Compound & Functional & Remark & Static relative permittivity \\
\hline
amorphous Si₂₄.₉Al₅.₆Ga₄.₆O₆₅ & ML-r2SCAN & a learned potential made the glass & 4.75 \\